Note: every value here is a machine-learned estimate of the named method's result; none was calculated or measured. Some random noise has been added.

For the E_bind for neutral pair from neutral constituents (isolated defects minus complex) for a complex of a barium-for-germanium substitution and a magnesium-for-silicon substitution in zincblende SiGe (F-43m, modeled as an ordered alloy), the ML-estimated HSE06 value is 2.2 eV.
Note that the ML-estimated HSE06 binding energy (positive if they attract) (between neutral defects) for the Ga_Si–B_i pair in zinc-blende Si0.5Ge0.5 (F-43m, cubic, modeled as an ordered alloy) is 0.9 eV.
Applied to a single oxygen interstitial attached to a monovacancy with one Mg substituted in its first shell in germanium (Ge), ML-estimated HSE06 gives the sequential binding energy (energy with which the preformed neutral cluster holds one further neutral interstitial) as 2.5 eV.
In the case of aluminum in an interstitial position neighboring an antimony atom occupying a germanium lattice site (Al_i–Sb_Ge) in zincblende Si0.5Ge0.5 (an ordered alloy), the binding energy (positive if they attract) (between neutral defects) from ML-estimated HSE06 is 0.0 eV.
ML-estimated HSE06 total binding energy for a cluster of two Se and one Ga substituted next to a vacancy in germanium (remark: all defects neutral): about 5.19 eV.
At the ML-estimated HSE06 level, the trapping energy (energy released when the neutral cluster binds one more neutral interstitial) for one palladium atom in an interstitial position added to a complex of one vacancy and four Mg on adjoining lattice sites in Si is 2.99 eV.
ML-estimated HSE06 predicts the interstitial-to-cluster binding energy for the complex formed when an extra chromium atom between lattice sites joins a vacancy decorated with one Zn on adjacent substitutional sites in diamond cubic elemental silicon (remark: all defects neutral) to be 2.6 eV.
ML-estimated HSE06 binding energy (positive if they attract) (between neutral defects) for the B_Si–Br_Si complex in diamond cubic Si (Fd-3m): about 1.6 eV.
The incremental binding energy (separate cluster and interstitial minus the combined complex, all neutral) for an extra sulfur atom between lattice sites bound to a single Si4V defect in α-germanium, according to ML-estimated HSE06, is 3.3 eV.
The short answer is that the ML-estimated HSE06 incremental interstitial binding energy for a vacant site bordered by two Sb in substitutional positions in diamond cubic Si (Fd-3m) with interstitial copper attached (remark: all defects neutral) is 3.5 eV.
Method: ML-estimated HSE06; property: binding energy of the complex for neutral pair from neutral constituents (isolated defects minus complex); structure: Re on Si's site next to interstitial vanadium in diamond cubic Si (Fd-3m); value: about 2.3 eV.
[ML-estimated HSE06] The binding energy of the complex (neutral pair from neutral constituents, isolated defects minus complex) for a nearest-neighbor Al_Si–Br_Si pair in Si is 2.1 eV.
